Within ML-DFT (r2SCAN), Ta2Nb4In3C2N (C2/c, no. 15) is found to have a bare plasma frequency ω_pl of 3.60 eV.
Within ML-DFT (r2SCAN), Y2Pd3Si2 (C2/m, no. 12) is found to have a bare plasma frequency ω_pl of 3.45 eV.
Within ML-DFT (r2SCAN), V4Zn7Si8Mo (C2/m) is found to have a bare plasma frequency ω_pl of 2.29 eV.
ordered YIrAl0.5Ga1.5 (Cm, no. 8) was studied in ML-DFT (r2SCAN), where its bare plasma frequency ω_pl equals 4.30 eV.
Ca3YSn4 (Cmmm) was studied in ML-DFT (r2SCAN), where its bare plasma frequency ω_pl equals 3.87 eV.
Within ML-DFT (r2SCAN), Ba7Sr3Ca3In4Cu2 (Immm, no. 71) is found to have a bare plasma frequency ω_pl of 1.50 eV.
Within ML-DFT (r2SCAN), Rh2MnBi (Fm-3m) is found to have a bare plasma frequency ω_pl of 4.82 eV.
ScTi14Re5OsB18 (Pm, no. 6) was studied in ML-DFT (r2SCAN), where its bare plasma frequency ω_pl equals 2.67 eV.
Within ML-DFT (r2SCAN), CrMnAs2 (Pmma, no. 51) is found to have a bare plasma frequency ω_pl of 4.09 eV.
Within ML-DFT (r2SCAN), ordered Hf0.5Ti0.5Zn3 (P-6m2, no. 187) is found to have a bare plasma frequency ω_pl of 3.91 eV.
Within ML-DFT (r2SCAN), Rh4MgAl4 (I4/mmm, no. 139) is found to have a bare plasma frequency ω_pl of 4.77 eV.
Within ML-DFT (r2SCAN), Ga2Tc3Al (P63/mmc) is found to have a bare plasma frequency ω_pl of 4.48 eV.
Within ML-DFT (r2SCAN), WPd6Pt (P4/mmm, no. 123) is found to have a bare plasma frequency ω_pl of 3.58 eV.
Mg2InCo4Ni5Pt6 (P-3m1, no. 164) was studied in ML-DFT (r2SCAN), where its bare plasma frequency ω_pl equals 4.64 eV.
LaMgZn17 (R3m) was studied in ML-DFT (r2SCAN), where its bare plasma frequency ω_pl equals 4.20 eV.
Li4GaPoGe2 (P21/m, no. 11) was studied in ML-DFT (r2SCAN), where its bare plasma frequency ω_pl equals 3.52 eV.
Within ML-DFT (r2SCAN), TbCuGeH2 (P63/mmc, no. 194) is found to have an intraband plasma energy at the r2SCAN level of 2.61 eV.
Zr12Nb6Zn3GaMo2 (P4/mmm, no. 123) was studied in ML-DFT (r2SCAN), where its bare plasma frequency ω_pl equals 3.89 eV.
Within ML-DFT (r2SCAN), TiV2Pd (P42/mmc, no. 131) is found to have a bare plasma frequency ω_pl of 2.53 eV.
EuPdTl2 (Cmcm) was studied in ML-DFT (r2SCAN), where its bare plasma frequency ω_pl equals 3.89 eV.
La6FeSe3S2 (P31m, no. 157) was studied in ML-r2SCAN+rVV10, where its bare plasma frequency ω_pl equals 1.57 eV.
Zn4SiNi6Mo4 (P4/mmm, no. 123) was studied in ML-DFT (r2SCAN), where its bare plasma frequency ω_pl equals 3.90 eV.
Within ML-DFT (r2SCAN), NaSrNiN2 (Pnma, no. 62) is found to have a bare plasma frequency ω_pl of 1.57 eV.
Ca4Zr3Si3P2Rh8 (P-1, no. 2) was studied in ML-DFT (r2SCAN), where its bare plasma frequency ω_pl equals 2.37 eV.